Approximate values from a learned model for real and hypothetical materials (not calculations):

Compound; Theory; Remark; Density [g/cm3]
W9Si17S74 glass; ML-r2SCAN+rVV10; a learned potential made the glass; 2.55
Hf0.58Y0.42O1.392N0.265 glass; ML-r2SCAN+rVV10; a learned potential made the glass; 7.76
amorphous Hf57La43 oxynitride with 76% N; ML-r2SCAN+rVV10; a learned potential made the glass; 8.22
amorphous Sb65Ti35 oxide; ML-r2SCAN+rVV10; a learned potential made the glass; 5.19
amorphous Sn71Si17W12 oxide; ML-r2SCAN+rVV10; a learned potential made the glass; 5.81
Cr54Ta5B41 glass; ML-r²SCAN; a learned potential made the glass; 7.40
Zr47Co40W9N4 glass; ML-r²SCAN; a learned potential made the glass; 8.44
52.7In2O3·47.3HfO2 glass; ML-r2SCAN+rVV10; a learned potential made the glass; 7.71
amorphous Al50B29Si21 oxide; ML-r2SCAN+rVV10; a learned potential made the glass; 2.53
Ge9Sb21Te70 glass; ML-r2SCAN+rVV10; a learned potential made the glass; 5.76
42La2O3·39In2O3·19P2O5 glass; ML-r2SCAN+rVV10; a learned potential made the glass; 5.86
amorphous Si60Mo40 oxide; ML-r2SCAN+rVV10; a learned potential made the glass; 3.25
91.9SiO2·4.9Al2O3·3.2Y2O3 glass; ML-r2SCAN+rVV10; a learned potential made the glass; 2.44
72.5SiO2·23.8ZnO·3.6B2O3 glass; ML-r2SCAN+rVV10; a learned potential made the glass; 2.69
amorphous Ta33Hf29La28Nb10 oxide; ML-r2SCAN+rVV10; a learned potential made the glass; 7.51
Zr38B36Se26 glass; ML-r2SCAN+rVV10; a learned potential made the glass; 5.45
71HfO2·25SrO·4ZrO2 glass; ML-r2SCAN+rVV10; a learned potential made the glass; 7.92
Ta43Te38S19 glass; ML-r2SCAN+rVV10; a learned potential made the glass; 9.10
amorphous Si56P27B17 oxide; ML-r2SCAN+rVV10; a learned potential made the glass; 2.26
36.1Al2O3·32.7SrO·20.4SiO2·10.9TiO2 glass; ML-r2SCAN+rVV10; a learned potential made the glass; 3.33
67.5MgO·32.5Nb2O5 glass; ML-r2SCAN+rVV10; a learned potential made the glass; 4.27
P0.61Ca0.23Si0.16O1.587N0.325 glass; ML-r2SCAN+rVV10; a learned potential made the glass; 2.75
78.3Y2O3·10.4P2O5·11.3GeO2 glass; ML-r2SCAN+rVV10; a learned potential made the glass; 4.91
76.5SiO2·13.6Nb2O5·9.9Ta2O5 glass; ML-r2SCAN+rVV10; a learned potential made the glass; 3.46